Approximate values: calculated results with some random noise added.

What does approximate r2SCAN (Ansatz, on a learned potential's structure, mesh ang: 32) give for the segregation energy per defect of a Σ9(221) grain boundary in Cu with C in hole 1 and C in hole 3 and O for its roomy atom? about -0.7 eV.
Entry for S in place of Ge or Si at the interface of Ge on Si0.25Ge0.75(001) (0.79×10¹⁴ per cm²) (remark: the alloy is an ordered stand-in): approximate r²SCAN segregation energy (from the interior of Ge) = about -0.1 eV.
[approximate r2SCAN+rVV10 with HSE06 band edges] The hole barrier for the P63/mcm Hf5Ge3(10-10)/P63/mmc WSe2(0001) interface (remark: this method failed a lab check: a barrier's change between two metals on one substrate) is 0.60 eV.
The entry for P-3m1 La2O3(0001) deposited on P21/c La2SiO5(100) records the approximate r2SCAN+rVV10 with HSE06 band edges valence offset (film less substrate) as 0.4 eV.
The table lists the approximate HSE06 binding energy (positive if they attract) (Fermi level at the conduction band's bottom) for the indium–silicon complex (In_Ga–Si_As) in GaAs as -0.20 eV.
Modelling vacancy-mediated vanadium diffusion on the tantalum sublattice in TaN (P-6m2, WC-type) with approximate r²SCAN, one finds that the top of the highest hop in which the guest moves is 2.88 eV.
Result for the tantalum–yttrium complex (Ta_Hf–Y_Hf) in ferroelectric orthorhombic HfO2 (remark: some electrons of Ta_Hf–Y_Hf(-4) may be the host's own; some electrons of Ta_Hf–Y_Hf(-5) may be the host's own; Ta_Hf–Y_Hf(-5) may not be converged), approximate HSE06 level, transition level above valence band (-4/-5): 5.79 eV.
For phosphorus substituted for germanium or silicon at the interface of Ge grown on Si(110) (1.59×10¹⁴ per cm²), the approximate r²SCAN segregation energy (from the interior of Si) is 0.04 eV.
In the case of Zn on In's site next to interstitial H in bixbyite In2O3 (Ia-3), the transition level above valence band (+1/0) from approximate r²SCAN is 0.3 eV.
At the approximate HSE06 level, the binding energy (positive if they attract) (N_C(+1) + P_C(+1) → N_C–P_C(+2)) for N on C's site next to P on C's site in 4H-SiC (P63mc) is about -0.49 eV.
Checked the approximate r²SCAN binding energy (positive if they attract) (C_N(+1) + Ge_Si(0) → C_N–Ge_Si(+1)) for C on N's site next to Ge on Si's site in beta-Si3N4 (P63/m) and got 0.35 eV.
The predicted lowest energy found relative to the nearest pair (charge +2, 3.92 Å apart) for Zr on Hf's site next to a vacancy of O in monoclinic HfO2 (P21/c), using approximate r²SCAN, is about 0.02 eV.
Estimated electron barrier from the lower sheet into the upper for 1L-In2Se3-down/1L-In2Se3-up (remark: unreliable, as it has next to no gap) (approximate r2SCAN+rVV10 with HSE06 band edges): about 1.3 eV.
